Estimated by a model fitted to DFT

* silicon-I, substitutional vanadium adjacent to nickel at an interstitial site: surrogate HSE pairing energy (p-type limit, EF = Ev, energy released on pairing) 0.26 eV
* monoclinic zirconium dioxide, migration of the scandium interstitial, 3+ charge state: ML-r²SCAN migration barrier 2.22 eV
* 4H-silicon carbide in P6_3mc, No. 186, Ag_{Si}-N_{i} pair: estimated HSE (remark: shallow levels aren't counted) (2−/3−) level's depth below the conduction band minimum 0.08 eV
* polar orthorhombic hafnia in Pca2_1, No. 29, Nb_{Hf}-H_{i} pair: ML-estimated HSE (remark: shallow levels aren't counted) (+/0) level relative to the valence band maximum 3.72 eV